Output of a DFT surrogate for known or invented materials

Crystal  Symmetry  System  Method  Remark  Result
RhCo$_3$Mn$_4$  Fmmm, orthorhombic  -  ML-HSE06 hybrid DFT  -  predicted E$_{gap}$ 0.00 eV
Hg in Rh at 600 K  -  -  ML-r2SCAN meta-GGA  -  free energy change per solute atom on segregation from the bulk to grain boundaries -0.71 eV
Pnma Ca3AsN(100) on P21/c HfO2(10-1)  -  -  ML-r²SCAN+rVV10 with HSE06 band edges  -  VBM of Ca$_3$AsN relative to HfO$_2$ 3.82 eV
In2AsP  R3m  Ge on P's site  ML-HSE06 hybrid DFT  further charges may be stable  trap level E$_t$ − E$_v$ (+1/0) 0.01 eV
Rb3Al2Ag5S13  P-1  -  ML-r2SCAN meta-GGA  -  ion-clamped dielectric constant 5.15
LaInO$_3$/PbZr$_x$Ti$_{1-x}$O$_3$ (x = 0.25) heterojunction (substrate: YGaO$_3$(001))  -  -  an ML model of a dielectric-dependent hybrid + spin-orbit coupling  this method failed a lab check  CBM of PbZr$_{0.25}$Ti$_{0.75}$O$_3$ relative to LaInO$_3$ -1.79 eV
In$_3$ScS$_6$  P2$_1$/m, monoclinic  -  ML-HSE06 hybrid DFT  -  predicted E$_{gap}$ 2.03 eV
MgSbO$_3$  Pnma, orthorhombic  (100) facet  ML-r2SCAN meta-GGA  -  specific surface energy 0.46 J/m2
CaZrO$_3$/La$_x$Y$_{1-x}$ScO$_3$ (x = 0.5) heterojunction (substrate: SrTiO$_3$(001))  -  -  an ML model of a dielectric-dependent hybrid + spin-orbit coupling  this method failed a lab check  CBM of La$_{0.5}$Y$_{0.5}$ScO$_3$ relative to CaZrO$_3$ 0.71 eV
SnHfO$_4$  Cmmm, orthorhombic  interstitial Hf  ML-r²SCAN with HSE06 band edges  further charges may be stable  trap level E$_t$ − E$_v$ (0/-1) 4.14 eV
In$_{0.53}$Sn$_{0.32}$Zn$_{0.15}$O$_{1.585}$ glass  -  -  ML-r²SCAN+rVV10  a learned potential made the glass  Young's modulus 113 GPa
Se$_{76}$Ge$_{16}$As$_8$ glass  -  -  ML-r²SCAN+rVV10  a learned potential made the glass  E$_{form}$ -0.08 eV/atom
Ba8V7MoSe28S4  P-1  -  ML-r²SCAN+rVV10  -  m$_h$ 6.2 m0
Zn$_3$La$_3$Ge$_9$N$_{17}$  R-3, rhombohedral  -  ML-r2SCAN meta-GGA  -  κ$_L$ (avg., isotopically pure, 300 K, r2SCAN-BTE) 3.20 W/(m K)
MoAl$_5$ deposited on O-terminated diamond (001)  -  -  ML-r²SCAN with HSE06 band edges  this method failed a lab check  φ$_{Bn}$ 2.98 eV
CuMg$_3$Sb$_2$O$_9$  C2/m, monoclinic  -  ML-HSE06 hybrid DFT  -  predicted E$_{gap}$ 3.34 eV